# Machine-learning estimates for real and hypothetical materials

At the ML-HSE06+SOC level, the junction between CdMgS (Cd fraction 0.75) and AlPSb (Sb fraction 0.75), (001) orientation, at the in-plane lattice constant of InP (remark: this method failed a lab check) shows a conduction band step from the first layer to the second layer of 0.70 eV. At the ML-r²SCAN+rVV10 with HSE06 band edges level, Fm-3m Pd(111) on P21/m Bi2In4S9(001) (remark: this method failed a lab check) shows an n-type Schottky barrier height of 0.74 eV. According to ML-r²SCAN with HSE06's shift, non-crystalline aluminum tungsten tantalum oxide (Al0.65W0.28Ta0.07O1.99) (remark: a learned potential made the glass; this method failed a lab check) has a predicted Tauc gap of 4.33 eV. At the ML-r²SCANh level, Sr2Nb2SnBr4O6 [No. 2] shows a static relative permittivity of 22.5.